Within ML-DFT (r2SCAN), amorphous SiO2/HfO2 with an oxide layer of 75% Pr and 25% Nb (remark: a learned potential made the glass; this method failed a lab check; the HfO2 is largely crystalline) is found to have a threshold shift of -0.463 V.